{"compound": "Ta3GeC", "space_group": "Cmcm", "system": "(111) surface", "method": "ML-r2SCAN meta-GGA", "NH₂ adsorption energy (r2SCAN) [eV]": -1.4}
{"compound": "Au₂RuTe₃(101̄0)", "space_group": "P3̄1m", "method": "an ML model of the study of adsorption in HSE06+D4 (starting from r2SCAN's structures)", "adsorption energy E_ads of CO calculated using HSE06 with the D4 dispersion correction [eV]": -1.4}